# A fitted model's guesses (not simulated directly)

ML-r2SCAN predicts that TaNi2 on SiGe(110) has a specific interfacial energy of 0.44 J/m².
ML-r²SCAN0 predicts that TiK2F6 (P-3m1, no. 164) has a high-frequency relative permittivity of 2.08.
an ML model of a learned potential predicts that non-crystalline silicon magnesium oxynitride (Mg/(Si+Mg) = 0.3, N/(N+O) = 0.12) has a density of 2.53 g/cm3.
ML-r²SCAN with HSE06 band edges gives F on the O site (F_O) in Ta2O5 (C2/c, no. 15) (remark: further charges may be stable) a (1+/0) donor level above the valence band of 4.33 eV.
ML-r²SCAN+rVV10 predicts that Pm-3m MgAu(110) on Cmc21 Y3GaO6(110) (remark: this method failed a lab check) has an ideal work of separation of 1.17 J/m².
ML-r2SCAN gives Cd in Pt at 750 K a GB segregation free energy of -0.19 eV.
ML-r²SCAN with HSE06's shift gives non-crystalline Al0.91Sr0.09O1.45 (remark: a learned potential made the glass; this method failed a lab check) a predicted optical band gap Eg from the Tauc plot of 5.49 eV.
ML-r2SCAN gives Al4GdLa (F-43m, no. 216) a formation energy of -0.52 eV per atom.
ML-r2SCAN predicts that the interface between crystalline YW and HfO2, with 4.5 O/nm² at the interface (remark: a learned potential made the glass) has an unrelaxed W_sep of 3.58 J/m².
ML-r2SCAN predicts that Cr2C (P-3m1) has a bulk modulus B of 156 GPa.
ML-r²SCAN+rVV10 predicts that monoclinic BiS2(10-1) on top of tetragonal Ba4As2O(001) (remark: this method failed a lab check) has an ideal work of separation of 1.03 J/m².
ML-r²SCAN+rVV10 gives a Sc3Au2Se6(10-1) slab (C2/m, no. 12) an electron work function of 5.53 eV.
ML-r²SCAN+U predicts that a GdLiO2(121) slab (Pnma, no. 62) (from the bulk band edges) has a VBM depth below vacuum of 5.96 eV.
ML-r²SCAN+rVV10 predicts that a ZrO3(10-1) slab (P2_1/m, no. 11) (from the bulk band edges) has a VBM depth below vacuum of 6.57 eV.
ML-r2SCAN gives Rh3Sr2 (R-3m, no. 166) a formation energy of -0.18 eV per atom.
ML-r2SCAN predicts that CuSi2P3 (Cc, no. 9) (remark: without LO-TO splitting) has a highest Γ-point phonon frequency of 521 1/cm.